formula & symmetry & method & result \\
\hline
Mn$_3$NbFe$_2$Rh$_3$ & P31m & ML-r2SCAN meta-GGA & Fermi-level density of states 0.475 per eV per atom \\
Sr$_4$AsSe$_2$ & Cmcm & ML-r2SCAN+rVV10 & A$_U$ 0.45 \\
FeP$_2$N$_4$ & R$\bar{3}$ & ML-r2SCAN meta-GGA & width of the largest phonon bandgap 82 cm⁻¹ \\
uzonite (tetraarsenic pentasulfide) & - & ML-HSE06+D3 & theoretical density 3.44 g/cm3 \\
CaYBiSe$_4$ & P2/m & ML-r2SCAN+rVV10 & ΔE(VB1–VB2) 0.611 eV \\
BaAc2CdSO4 & P-1 & ML-GW (G0W0 from r2SCAN) & estimated E$_g$ (direct) 4.17 eV \\
Zr$_2$(AsO$_4$)$_2$(SO$_4$) & Cc & ML-r2SCAN shifted to the HSE06 gap & photovoltaic efficiency limit of a 0.5 μm film from direct optical transitions 0.0 % \\
ZnNiSb4 & P21/c & ML-r2SCAN meta-GGA & ε″ (interband, 1 eV) 44.1 \\
Mn$_3$As$_2$O$_8$ & C2/m & ML-r2SCAN+U & elastic modulus c$_{13}$ 77 GPa \\
In5Si3N & P63/mcm & ML-r2SCAN meta-GGA & density of states at the Fermi energy 0.280 per eV per atom \\
Cs$_2$YBr$_5$ & P4/mmm & ML-r2SCAN+U+rVV10 & hole effective mass along [001] 1.79 m₀ \\
RaLaO$_3$ & C2/m & ML-r2SCAN shifted to the HSE06 gap & optical absorption coefficient for vertical transitions at a wavelength of 589 nm 0.0 per μm \\